Learned estimates of DFT results (not first-principles results):

According to an ML model of a dielectric-dependent hybrid + spin-orbit coupling, the BaSnₓGe₁₋ₓO₃ (x = 0.75)/CaSnO₃ heterojunction, pseudomorphic on LaScO₃(001) (remark: this method failed a lab check) has a hole barrier from the first layer into the second of 0.36 eV. At the ML model of a dielectric-dependent hybrid + spin-orbit coupling level, the SrGeO₃/KTaO₃ heterojunction, pseudomorphic on PbTiO₃(001) (remark: this method failed a lab check) shows a hole barrier from the first layer into the second of 0.43 eV. At the ML model of a dielectric-dependent hybrid + spin-orbit coupling level, the β-(AlₓIn₁₋ₓ)₂O₃ (x = 0.75)/β-AlₓIn₁₋ₓGaO₃ (x = 0.75) heterojunction, pseudomorphic on β-Ga₂O₃(010) (remark: this method failed a lab check) shows a hole barrier from the first layer into the second of -0.26 eV. According to an ML model of a dielectric-dependent hybrid + spin-orbit coupling, the La₀.₅Y₀.₅Al₀.₅In₀.₅O₃/PbTiₓGe₁₋ₓO₃ (x = 0.75) heterojunction, pseudomorphic on SrTiO₃(001) (remark: this method failed a lab check) has a hole barrier from the first layer into the second of -1.34 eV. At the ML model of a dielectric-dependent hybrid + spin-orbit coupling level, the PbSnO₃/Ba₀.₅Ca₀.₅Hf₀.₅Ti₀.₅O₃ heterojunction, pseudomorphic on PbSnO₃(001) (remark: this method failed a lab check) shows a hole barrier from the first layer into the second of 0.75 eV. At the ML model of a dielectric-dependent hybrid + spin-orbit coupling level, the β-(AlₓGa₁₋ₓ)₂O₃ (x = 0.625)/β-Al₁.₂₅In₀.₂₅Ga₀.₅O₃ heterojunction, pseudomorphic on β-Al₁.₂₅In₀.₅Ga₀.₂₅O₃(001) (remark: this method failed a lab check) shows a hole barrier from the first layer into the second of 0.03 eV. According to an ML model of a dielectric-dependent hybrid + spin-orbit coupling, the AgTaO₃/AgTaO₃ heterojunction, pseudomorphic on SrTiO₃(001) (remark: this method failed a lab check) has a hole barrier from the first layer into the second of 0.03 eV. According to an ML model of a dielectric-dependent hybrid + spin-orbit coupling, the β-(AlₓIn₁₋ₓ)₂O₃ (x = 0.75)/β-AlGaO₃ heterojunction, pseudomorphic on β-Al₀.₅In₀.₅GaO₃(010) (remark: this method failed a lab check) has a hole barrier from the first layer into the second of -0.26 eV. At the ML model of a dielectric-dependent hybrid + spin-orbit coupling level, β-Al1.25In0.5Ga0.25O3/β-Al1.25Ga0.75O3 on β-AlIn0.25Ga0.75O3(010) (remark: this method failed a lab check) shows a hole barrier from the first layer into the second of -0.07 eV. At the ML model of a dielectric-dependent hybrid + spin-orbit coupling level, the KTaO₃/K₀.₅Ag₀.₅Nb₀.₇₅Sb₀.₂₅O₃ heterojunction, pseudomorphic on KNbO₃(001) (remark: this method failed a lab check) shows a hole barrier from the first layer into the second of -0.24 eV. According to an ML model of a dielectric-dependent hybrid + spin-orbit coupling, the β-(AlₓGa₁₋ₓ)₂O₃ (x = 0.125)/β-Al₀.₂₅In₀.₅Ga₁.₂₅O₃ heterojunction, pseudomorphic on β-Al₀.₅Ga₁.₅O₃(−201) (remark: this method failed a lab check) has a hole barrier from the first layer into the second of -0.43 eV. At the ML model of a dielectric-dependent hybrid + spin-orbit coupling level, KNbO3/BaZrO3 on KTaO3(001) (remark: this method failed a lab check) shows a hole barrier from the first layer into the second of 0.27 eV.